Within ML-r²SCAN, the (001) surface plane of Sr₂PO₃N (Pnma) is found to have an ionization potential (IP) of 3.41 eV.
Within ML-r²SCAN, the (120) surface plane of nickel selenite (NiSeO₃) (Pnma) is found to have an ionization potential (IP) of 6.35 eV.
Within ML-r²SCAN, the (010) surface plane of LiCuSiS₃ (Cc) is found to have an ionization potential (IP) of 5.16 eV.
The (001) surface plane of copper metasilicate (CuSiO₃) (Pmmn) was studied in ML-r2SCAN+U+rVV10, where its ionization potential (IP) equals 7.11 eV.